Surrogate-model predictions

| Formula | Space group | Case | Functional | Result |
|---|---|---|---|---|
| ZnTe | F-43m | Br migration by the interstitial mechanism, zinc-blende, charge +3 | ML-predicted r2SCAN | activation energy for migration 1.02 eV |
| CaF2 | - | Cr interstitial, q = +1, fluorite-type | ML-HSE06 | rate-limiting migration barrier 1.71 eV |
| YOF | R-3m | Cr migration by the interstitial mechanism, rhombohedral, charge 0 | ML-predicted r2SCAN | activation energy for migration 1.9 eV |
| bulk 2H-MoS2 | - | W in interstitial configuration, q = +2 | ML-predicted HSE06 | hopping barrier for long-range diffusion 1.38 eV |